These calculated values have been blurred a little, so none is exact.

The ΔE_v (In₀.₁₈₇₅Ga₀.₈₁₂₅Sb relative to InAs) that approximate HSE06 + SOC assigns to the junction between InGaSb (In content 18.75%) and InAs, coherently strained to (001)-oriented InAs is about 0.69 eV.
System: ZnSe0.75Te0.25/Si0.09375Ge0.90625 on Ge(110); functional: approximate HSE06 + SOC; ΔE_v (ZnSe₀.₇₅Te₀.₂₅ relative to Si₀.₀₉₃₇₅Ge₀.₉₀₆₂₅): about -1.17 eV.
Note that the approximate dielectric-dependent hybrid + SOC ΔE_v (KNbO₃ relative to K₀.₅Ag₀.₅TaO₃) for the junction between KNbO₃ and K₀.₅Ag₀.₅TaO₃, coherently strained to (001)-oriented K₀.₅Ag₀.₅TaO₃ is about -0.37 eV.
Turning to the junction between GeSn (Sn content 3.125%) and ZnMgSe (Zn content 93.75%), coherently strained to (110)-oriented GaAs, the approximate HSE06 + SOC ΔE_v (Ge₀.₉₆₈₇₅Sn₀.₀₃₁₂₅ relative to Zn₀.₉₃₇₅Mg₀.₀₆₂₅Se) amounts to about 1.62 eV.
In this work, the ΔE_v (Cd₀.₂₅Mg₀.₇₅Se relative to Cd₀.₈₁₂₅Mg₀.₁₈₇₅S) for the junction between CdMgSe (Cd content 25%) and CdMgS (Cd content 81.25%), coherently strained to (001)-oriented InP at the approximate HSE06 + SOC level is 0.3 eV.
In the case of the junction between ZnSSe (Se content 81.25%) and Ge, coherently strained to (110)-oriented Ge, the ΔE_v (ZnS₀.₁₈₇₅Se₀.₈₁₂₅ relative to Ge) from approximate HSE06 + SOC is about -1.6 eV.
For In0.5625Al0.0625Ga0.375P/Al0.3125Ga0.6875As on GaAs(110), we find the approximate HSE06 + SOC ΔE_v (In₀.₅₆₂₅Al₀.₀₆₂₅Ga₀.₃₇₅P relative to Al₀.₃₁₂₅Ga₀.₆₈₇₅As) to be about -0.20 eV.
[approximate HSE06 + SOC] The ΔE_v (In₀.₀₆₂₅Al₀.₉₃₇₅As₀.₃₁₂₅Sb₀.₆₈₇₅ relative to Al₀.₁₂₅Ga₀.₈₇₅As₀.₃₁₂₅Sb₀.₆₈₇₅) for the junction between In₀.₀₆₂₅Al₀.₉₃₇₅As₀.₃₁₂₅Sb₀.₆₈₇₅ and Al₀.₁₂₅Ga₀.₈₇₅As₀.₃₁₂₅Sb₀.₆₈₇₅, coherently strained to (001)-oriented InAs is about -0.35 eV.
Approximate HSE06 + SOC ΔE_v (In₀.₂₅Al₀.₇₅N relative to In₀.₁₂₅Al₀.₂₅Ga₀.₆₂₅N) for In0.25Al0.75N/In0.125Al0.25Ga0.625N on GaN(0001) (remark: this method failed a lab check: barrier for holes): -0.12 eV.
